1. MnU2O2Se3 in I4/mmm: ML-DFT (r2SCAN) ΔE_f -2.26 eV per atom
2. GaAs1−xSbx (x = 0.0625)/Si1−xSnx (x = 0.125) heterostructure on a (110) Ge substrate: ML-HSE06 with spin–orbit coupling (remark: this method failed a lab check) conduction band offset ΔE_c (positive if lower in GaAs0.9375Sb0.0625) -0.27 eV
3. InMgAsTe in R-3, native As interstitial: ML-r2SCAN+rVV10 with HSE06 band edges (remark: further charges may be stable) transition level ε(0/-) measured from the VBM 1.01 eV
4. RbIGa2Cl8 in R-3: ML-r2SCAN+rVV10 effective mass of electrons 6.4 mₑ